B<sub>8</sub>SbAs<sub>7</sub> in F-43m, migration of the B vacancy, ion charge: 3, path: the easiest by ML-r²SCAN on a learned potential's paths -> migration barrier 3.29 eV
ScMo<sub>2</sub>O<sub>6</sub>N in Pa-3, migration of the O vacancy, ion charge: -2, path: the easiest by ML-r²SCAN on a learned potential's paths -> migration barrier 0.79 eV
NiGa2Ge2 in P-3m1, Ga migration by the interstitial mechanism, path: the easiest by ML-r²SCAN on a learned potential's paths -> migration barrier 0.30 eV
ZnSe in P6<sub>3</sub>mc, interstitial Zn (Zn<sub>i</sub>) diffusion, ion charge: 2, path: the easiest by ML-r²SCAN on a learned potential's paths -> migration barrier 0.48 eV